YbMn2Si2 (ytterbium manganese silicide) [I4/mmm]
functional: ML-r2SCAN
slope of ln(magnetic moment) vs. ln(volume): 0.79

Ag2NiRuF8 (silver nickel ruthenium fluoride) [P2/m]
functional: ML-r²SCAN+U
slope of ln(magnetic moment) vs. ln(volume): -0.02

intermetallic Y4MnZn [C2/m]
functional: ML-r2SCAN
slope of ln(magnetic moment) vs. ln(volume): 0.54

Ni(NH3)2Cl2 [C2/m]
functional: ML-r²SCAN+U+rVV10
slope of ln(magnetic moment) vs. ln(volume): 0.02

Sc2FeNi7B2 (scandium iron nickel boride) [C2]
functional: ML-r2SCAN
slope of ln(magnetic moment) vs. ln(volume): 0.86

Ba2Sr4Fe3P3O18 [R-3]
functional: ML-r²SCAN+U
slope of ln(magnetic moment) vs. ln(volume): 0.05

V4CN2 [Cmmm]
functional: ML-r2SCAN
slope of ln(magnetic moment) vs. ln(volume): 8.27

PtFeZn4 [P4/mmm]
functional: ML-r2SCAN
slope of ln(magnetic moment) vs. ln(volume): 0.76

Al3Ni2As5Pd30 [P-6]
functional: ML-r2SCAN
slope of ln(magnetic moment) vs. ln(volume): 1.09

intermetallic Ti3Zr2Co2 [C2/m]
functional: ML-r2SCAN
slope of ln(magnetic moment) vs. ln(volume): 5.49

Mo2SbS2 [I-4m2]
functional: ML-r2SCAN
slope of ln(magnetic moment) vs. ln(volume): 3.58

Gd11Zn6Co5P3 (gadolinium zinc cobalt phosphide) [P312]
functional: ML-r²SCAN+rVV10
slope of ln(magnetic moment) vs. ln(volume): 0.16